Surrogate-model predictions

Q: What does surrogate HSE06 give for the Na_Si-Sc_Si complex in β-Si3N4?
A: The energy lowering upon pairing, Na_Si(-3) + Sc_Si(-1) → Na_Si–Sc_Si(-4) is -1.51 eV.

Q: What does estimated HSE06 give for one Cu atom in an interstitial position in the first coordination shell of interstitial Fe in silicon (remark: shallow levels aren't counted)?
A: The location of ε(+1/0) above the valence band edge is 0.92 eV.

Task: estimate the estimated HSE06 result for a single Mn interstitial adjacent to an extra O atom between lattice sites in C (space group Fd-3m).
Answer: binding energy (attraction positive) for Mn_i(+1) + O_i(0) → Mn_i–O_i(+1) 2.25 eV

Task: estimate the ML-estimated HSE06 result for the Sr_Zr-W_Zr complex in monoclinic ZrO2.
Answer: fixed-charge binding energy for Sr_Zr(-2) + W_Zr(+2) → Sr_Zr–W_Zr(0) 1.13 eV

Task: estimate the estimated HSE06 result for a complex of selenium in place of one nitrogen atom and a vacant boron site in c-BN.
Answer: association energy for Se_N(+1) + v_B(0) → Se_N–v_B(+1) 3.54 eV

Q: What does surrogate r2SCAN give for vacancy-assisted Ni on Ta sites (with V_Ta) in TaC (space group Fm-3m) (rock-salt)?
A: The activation energy for migration is 4.03 eV.

Task: estimate the surrogate HSE06 result for the complex formed by a vanadium substitutional on Si and interstitial vanadium in 4H-carborundum (space group P6₃mc).
Answer: binding energy (positive if they attract) (vanadium_Si(-1) + vanadium_i(0) → vanadium_Si–vanadium_i(-1)) 1.39 eV

Task: estimate the ML-predicted HSE06 result for Li on Zr's site next to interstitial Li in ZrSiO4 (space group I41/amd) (remark: shallow levels aren't counted).
Answer: ε(+1/0) above the valence band maximum 0.42 eV

Q: What does ML-r2SCAN give for As migration by the vacancy mechanism in HfSiO4 (space group I41/amd) (zircon-type, on O's site, paired with a vacancy of O, charge -1)?
A: The kinetic barrier to long-range diffusion is 4 eV.

Q: What does estimated HSE06 give for the Lu-on-La substitution immediately neighbouring the C-on-La substitution in hexagonal La2O3 (space group P-3m1)?
A: The binding energy associated with C_La(+1) + Lu_La(0) → C_La–Lu_La(+1) is 0.4 eV.

Task: estimate the ML-predicted HSE06 result for Zn substituting for Ti directly beside the P_O substitutional defect in anatase TiO2.
Answer: complex binding energy for total charge +5 2.63 eV

Q: What does ML-predicted HSE06 give for substitutional Cu on the Ga site next to B on the Ga sublattice in wurtzite GaN (space group P63mc) (remark: shallow levels aren't counted)?
A: The -1/-2 level relative to the VBM is 1.83 eV.

Task: estimate the ML-estimated HSE06 result for the Mo-on-Sc substitution paired with the O vacancy at nearest-neighbour distance in cubic Sc2O3.
Answer: binding energy of the pair in charge state -2 1.6 eV

Task: estimate the ML-estimated HSE06 result for the 1NN complex of I substituting for N with one Cr atom in an interstitial position in wurtzite AlN (remark: shallow levels aren't counted).
Answer: transition level above valence band (+1/0) 4.59 eV

Task: estimate the ML-HSE06 result for the W interstitial in charge state +2 in tetragonal SrTiO3.
Answer: diffusion barrier 2.05 eV

Q: What does ML-HSE06 give for a single Be atom replacing Ga paired with a single Ta atom replacing Ga at nearest-neighbour distance in zinc-blende GaP?
A: The energy lowering upon pairing, Be_Ga(-1) + Ta_Ga(+1) → Be_Ga–Ta_Ga(0) is 0.41 eV.

Q: What does surrogate HSE06 give for As occupying one O site immediately neighbouring a single W atom replacing Hf in monoclinic HfO2?
A: The binding energy at E_F = mid-gap is 1.71 eV.

Q: What does surrogate HSE06 give for Nb on Zn's site next to Zr on Zn's site in wurtzite ZnO (space group P63mc)?
A: The binding energy of the +2 complex is -0.34 eV.

Task: estimate the estimated r2SCAN result for interstitial Cd with charge 0 in orthorhombic Si2N2O.
Answer: migration enthalpy 0.55 eV

Q: What does estimated HSE06 give for the In_Al substitutional defect paired with substitutional O on the As site at nearest-neighbour distance in zinc-blende AlAs?
A: The reaction energy gain for In_Al(0) + O_As(0) → In_Al–O_As(0) is 0.54 eV.

Q: What does ML-estimated HSE06 give for S occupying one Se site next to C on the Se sublattice in 2H-WSe2 (space group P63/mmc)?
A: The binding energy of the -1 complex is 0.03 eV.

Q: What does ML-predicted r2SCAN give for Be on interstitial sites in the +2 charge state in CdTe (zinc-blende)?
A: The rate-limiting migration barrier is 0.66 eV.

Task: estimate the ML-HSE06 result for Zn at a site normally held by Al paired with C occupying one Al site at nearest-neighbour distance in θ-Al2O3 (space group C2/m) (remark: shallow levels aren't counted).
Answer: transition level for -2/-3 relative to the VBM 6.47 eV

Task: estimate the ML-HSE06 result for the 1NN complex of a vacancy on the O sublattice with a single Y atom replacing Zn in InGaZnO4 (space group P2/m) (an ordered alloy).
Answer: complex binding energy for total charge +1 -0.01 eV

Q: What does ML-estimated HSE06 give for P on O's site next to S on O's site in β-Ga2O3 (space group C2/m)?
A: The binding energy (positive if they attract) (Fermi level at the conduction band's bottom) is 0.06 eV.

Task: estimate the surrogate HSE06 result for the C_O-V_O pair in bixbyite Y2O3.
Answer: binding energy, neutral complex from neutral partners 2.26 eV

Q: What does ML-predicted HSE06 give for Pt at a site normally held by Ge in the first coordination shell of C at a site normally held by Ge in zinc-blende SiGe (an ordered alloy)?
A: The pair binding energy (C_Ge(0) + Pt_Ge(-1) → C_Ge–Pt_Ge(-1)) is 0.23 eV.

Q: What does ML-predicted HSE06 give for Hf replacing a Be atom next to Nb on the Be site in wurtzite BeO?
A: The association energy for Hf_Be(+1) + Nb_Be(0) → Hf_Be–Nb_Be(+1) is 1.99 eV.

Task: estimate the estimated HSE06 result for Ca on In's site next to Ti on In's site in bixbyite In2O3.
Answer: binding energy (positive if they attract) (Ca_In(-1) + Ti_In(+1) → Ca_In–Ti_In(0)) 0.57 eV

Task: estimate the estimated HSE06 result for an extra, interstitial copper atom next to a sodium atom at an interstitial site in α-quartz SiO2.
Answer: neutral-state association energy 3.96 eV

Task: estimate the estimated r2SCAN result for vacancy-assisted Ga on Rh sites (with V_Rh) in Rh (space group Fm-3m) (fcc).
Answer: energy barrier for diffusion (excluding formation) 1.69 eV